According to ML-r2SCAN+rVV10, SnAt2 (space group P-3m1, #164) has an electron effective mass m_n* (density of states) of 0.33 m₀.
At the ML-r2SCAN+rVV10 level, K6Ti3AlP7 (space group P4/mmm) shows an electron effective mass m_n* (density of states) of 2.9 m₀.
At the ML-r2SCAN+rVV10 level, C5Cl5BaIN6S (space group P21/c) shows an electron effective mass m_n* (density of states) of 7.8 m₀.
According to ML-r2SCAN+U, Ni2SnGeO6 (space group C2/c, #15) has an electron effective mass m_n* (density of states) of 0.31 m₀.